Values estimated by a neural network for materials that may not exist (not calculations)

[ML-r2SCAN+rVV10] Ba4HfAs4 [P42/nmc], at 300 K: v_median of heat-carrying phonons = 1.6 km s⁻¹
[ML-DFT (r2SCAN)] AuVO4 [P213], at 300 K: v_median of heat-carrying phonons = 1.9 km s⁻¹